* α-Th(100)/cubic Nb₃Sn(111) stack: ML-r²SCAN+rVV10 shortest interatomic distance across the interface 2.97 angstrom
* cubic ZrRu(111)/hexagonal BN(0001) stack: ML-r²SCAN+rVV10 shortest interatomic distance across the interface 2.28 angstrom
* orthorhombic Cs₂S₃(010)/stannite-type Cu₂CdSnTe₄(101) stack: ML-r²SCAN+rVV10 shortest interatomic distance across the interface 2.36 angstrom
* tetragonal Sn(110)/hexagonal LiPd(0001) stack: ML-r²SCAN+rVV10 shortest interatomic distance across the interface 2.64 angstrom
* hexagonal PtSn(101̄0)/monoclinic CuAl(112̄) stack: ML-r²SCAN+rVV10 shortest interatomic distance across the interface 2.45 angstrom
* rutile-type IrO₂(100)/cubic GaP(110) stack: ML-r²SCAN+rVV10 shortest interatomic distance across the interface 1.72 angstrom
* P42/mnm RuO2(101) on Amm2 BaTiO3(100): ML-r²SCAN+rVV10 shortest interatomic distance across the interface 1.87 angstrom
* λ-LaBO₃(101)/orthorhombic GeAsSe(001) stack: ML-r²SCAN+rVV10 shortest interatomic distance across the interface 3.01 angstrom